# Learned estimates of DFT results

With ML-r²SCAN, we obtain for a V3Si/AlN(0001) stack an interface energy of 2.44 J/m².
Calculations on a WIr/CdS(0001) stack with ML-r²SCAN yield an interface energy of 1.31 J/m².
Calculations on a Mo2B/Ge(110) stack with ML-r²SCAN yield an interface energy of 1.50 J/m².
With ML-r²SCAN, we obtain for an IrGe/GaN(10-10) stack an interface energy of 1.55 J/m².
With ML-r²SCAN, we obtain for a Co2Si/AlN(0001) stack an interface energy of 2.56 J/m².
With ML-r²SCAN, we obtain for a Fe3Si/AlSb(110) stack an interface energy of 2.09 J/m².
With ML-r²SCAN, we obtain for NbB on InP(001) an interface energy of 1.07 J/m².
With ML-r²SCAN, we obtain for a V3Ir/InAlAs2(001) stack an interface energy of 1.25 J/m².